Output of a DFT surrogate for known or invented materials (not first-principles results)

According to ML-r2SCAN+rVV10, I-42m Cu2ZnSiTe4(001) on I-42m Cu2WS4(001) has an interface dipole potential of 0.3 eV. At the ML-r2SCAN+rVV10 level, ScSe (space group P21/m) shows a worst-axis resistivity scaling figure of merit ρ_0 × λ of 45 ×10⁻¹⁶ Ω m². According to ML-r2SCAN+rVV10 with HSE06 band edges, pyroxene-type BiGaO3 (100) covered by tetragonal Pb2ZrTiO6 (100) [perovskite (110)] has a band offset CBM(Pb2ZrTiO6) − CBM(BiGaO3) of 0.8 eV. At the ML-HSE level, the (11-1) surface of Mg6Zn4Si10Sb5P15 (space group C2) (from the bulk band edges) shows an electron affinity (EA) of 3.8 eV.